amorphous Ta64Co36 oxide / ML-r2SCAN with HSE06's shift (remark: a learned potential made the glass; this method failed a lab check) / predicted band gap energy by the Tauc method: 4.4 eV